Approximate values from a learned model for real and hypothetical materials (not simulated directly):

compound	method	remark	W_sep (unrelaxed) [J m-2]
NiSr electrode on SiO2	ML-r²SCAN	a learned potential made the glass	2.11